tetragonal TaTe₂(100) covered by hexagonal MoS₂(0001) by ML-r2SCAN+rVV10 with HSE06 band edges -> VBO (MoS₂ − TaTe₂) -0.45 eV
amorphous ZrO₂–crystalline Ti₃WC₄ interface, with 2 O/nm² at the interface by ML-DFT (r2SCAN) (remark: a learned potential made the glass) -> unrelaxed work of adhesion 3.51 J m⁻²
ZnNi₄P₂ in #139 by ML-DFT (r2SCAN) -> estimated E_g 0.00 eV
Hg0.25Zn0.4375Mg0.3125S0.0625Se0.5625Te0.375/Hg0.5Zn0.5Se on InP(001) by ML-HSE06+SOC (remark: this method failed a lab check) -> CBO (Hg₀.₅Zn₀.₅Se − Hg₀.₂₅Zn₀.₄₃₇₅Mg₀.₃₁₂₅S₀.₀₆₂₅Se₀.₅₆₂₅Te₀.₃₇₅) -0.74 eV
β-Al0.75Ga1.25O3/β-Al1.5Ga0.5O3 on β-Ga2O3(010) by an ML model of a dielectric-dependent hybrid+SOC (remark: this method failed a lab check) -> CBO (β-Al₁.₅Ga₀.₅O₃ − β-Al₀.₇₅Ga₁.₂₅O₃) 0.69 eV
Cd₀.₅Hg₀.₅S/In₀.₈₇₅Al₀.₁₂₅As₀.₈₇₅P₀.₁₂₅ heterostructure, pseudomorphic on InP(001) by ML-HSE06+SOC (remark: this method failed a lab check) -> CBO (In₀.₈₇₅Al₀.₁₂₅As₀.₈₇₅P₀.₁₂₅ − Hg₀.₅Cd₀.₅S) 0.44 eV
SrCo₃Si₂ in #191 by ML-DFT (r2SCAN) -> estimated E_g 0.00 eV
NaMgBO3 in C2/m by ML-DFT (r2SCAN) -> effective hole mass 4.2 m0
Sr3Al3NbSi2O14 in P321 by ML-r2SCAN+U (remark: without LO-TO splitting) -> maximum zone-center phonon frequency (no LO-TO splitting) 1016 cm⁻¹
C3H7N5O6 in P-1, N and C on each other's sites, charge: 0 by ML-DFT (r2SCAN) -> antisite pair formation energy (nearby sites) 0.90 eV
Mo₂RbNi₃F₁₂ in #5 by ML-DFT (r2SCAN) -> m_e* 17.5 m0
Sn solute in Al at 500 K by ML-DFT (r2SCAN) -> grain boundary segregation free energy -0.67 eV
monolayer PtS2 on CuZn(110) by ML-r2SCAN+rVV10 -> rigid work of separation 0.99 J m⁻²
amorphous HfO₂–crystalline Nb₃Mo interface by ML-DFT (r2SCAN) (remark: a learned potential made the glass) -> unrelaxed work of adhesion 2.86 J m⁻²
CsY3Sc2Te4 in P2/m by ML-r2SCAN+rVV10 -> shear modulus 22.1 GPa
Ca₂LuNbO₆ in #225, neutral O vacancy (VO), O-rich by ML-DFT (LDA) -> E_f 6.38 eV
amorphous SiO2/HfO2 with an oxide layer of 50% Ba and 50% Sc by ML-DFT (r2SCAN) (remark: a learned potential made the glass; this method failed a lab check; the HfO2 is largely crystalline) -> ΔV_T -0.869 V
Y4Ga12Sn in Im-3m, (110) surface by ML-DFT (r2SCAN) -> E_surf 0.82 J m⁻²
NaPb₂LaSnSe₅ in #160, (112̄0)-oriented surface by ML-DFT (r2SCAN) -> E_surf 0.42 J m⁻²
CsMo₂O₆ in #65 by ML-DFT (r2SCAN) -> estimated E_g 0.00 eV
CuAlS₂ in #84, (121)-oriented surface, from the bulk band edges by ML-hybrid DFT (HSE06) -> ionisation energy 6.73 eV
Ca₂NiF₆ in #136 by ML-r2SCAN+U and HSE06 -> static dielectric constant ε_0 5.83
CrCoZn₂ in #99 by ML-DFT (r2SCAN) -> plasma energy ħω_p (r2SCAN) 3.59 eV
ZrB₁₂(110) on Ag₂ZnSnS₄(001) by ML-r2SCAN+rVV10 (remark: this method failed a lab check) -> W_sep 1.49 J m⁻²
NaZrF₅ in #14 by ML-PBE0 -> ε_inf 2.12
SrSb₂Te₄ in #166, (011̄2)-oriented surface by ML-DFT (r2SCAN) -> E_surf 0.25 J m⁻²
LaMn₄P₃ in #129, Mn and La on each other's sites, charge: 0 by ML-DFT (r2SCAN) -> antisite pair formation energy (nearby sites) 3.53 eV
Ca₂SbN₃ in #122 by ML-hybrid DFT (HSE06) -> estimated E_g 2.74 eV
AgRbS in #63 by ML-DFT (r2SCAN) -> electronic contribution to the dielectric constant from r2SCAN 3.94
Cd₀.₅Zn₀.₅S/Sn heterostructure, pseudomorphic on Ge₀.₉₆₈₇₅Sn₀.₀₃₁₂₅(110) by ML-HSE06+SOC (remark: this method failed a lab check) -> CBO (Sn − Zn₀.₅Cd₀.₅S) 0.15 eV
Sn₁₈.₅Mg₁₁.₂Ga₄.₆In₄.₂O₆₁.₅ glass by ML-r2SCAN+rVV10 (remark: a learned potential made the glass) -> Young's modulus (Y) 127 GPa
Ba₃ZnNb₂O₉ in #164, (101̄2)-oriented surface, from the bulk band edges by ML-DFT (r2SCAN) -> ionisation energy 6.13 eV